Machine-learning estimates, not calculations

SiC, Co_Si-V_Si pair in charge state 0, 3C by ML-estimated r2SCAN => migration barrier 4.4 eV